KHf2Zr2TiN7 (P21/c), (100) surface by ML-r2SCAN -> surface formation energy 0.5 J m⁻²
monolayer PtTe2 on ZrSiSe by ML-r²SCAN+rVV10 -> unrelaxed work of separation W_sep 0.3 J m⁻²
Cu2 Sc1 (P-3m1, #164) by ML-r2SCAN -> Drude plasma energy ħΩ_p 4.6 eV
a-Al0.46Ge0.4P0.14O1.84 by ML-r²SCAN+rVV10 (remark: a learned potential made the glass) -> Young's modulus E 82 GPa